Values estimated by a neural network for real and hypothetical materials (not first-principles results)

## monoclinic InNbO$_4$(010)/trigonal Ba$_5$Ta$_4$O$_{15}$(0001) stack
ML-r²SCAN+rVV10 with HSE06 band edges results
ΔE$_v$ (InNbO$_4$ relative to Ba$_5$Ta$_4$O$_{15}$): -0.28 eV